AgAl(MoO4)2 in C2/m / ML-DFT (r2SCAN) / elastic constant (C12): 49 GPa